Au$_3$Sm$_3$Te$_4$ in I$\bar{4}$3d by ML-r2SCAN+rVV10 -> mean electron effective mass 0.33 m_e
BMoO2(PO3) in Pbcn by ML-DFT (r2SCAN) -> mean electron effective mass 3.7 m_e
PrScMnNiO6 in C2/c by ML-r2SCAN+U -> mean electron effective mass 2.03 m_e
AgAlF$_9$NaNb in Pna2$_1$ by ML-DFT (r2SCAN) -> mean electron effective mass 23.2 m_e
BeIn4P4S in R3m by ML-HSE06 with spin-orbit coupling where it matters, over all directions -> mean electron effective mass 0.158 m_e
CaFe$_2$O$_{12}$Si$_4$ in C2 by ML-r2SCAN+U -> mean electron effective mass 41 m_e
C12H18Cl4La2OV in P-1 by ML-r2SCAN+rVV10 -> mean electron effective mass 30 m_e
Mg12Co3PC4N16 in P-1 by ML-DFT (r2SCAN) -> mean electron effective mass 3.7 m_e
Li2SnF6 in P-3m1 by ML-r2SCAN+U -> mean electron effective mass 0.77 m_e
Mn$_2$Na$_2$O$_6$Zn in Fdd2 by ML-DFT (r2SCAN) -> mean electron effective mass 2.23 m_e
Sr3CdRuO6 in R-3c by ML-hybrid DFT (HSE06) -> mean electron effective mass 4.1 m_e
C$_6$H$_4$Na$_2$N$_4$ in P2$_1$/c by ML-r2SCAN+rVV10 -> mean electron effective mass 4.0 m_e